Machine-learning estimates, not calculations

With ML-estimated r²SCAN+rVV10, we obtain for tetragonal MnGa(001)/tetragonal ZnSiAs2(100) (remark: this method failed a lab check: work of separation) a work of separation of 2.17 J/m^2.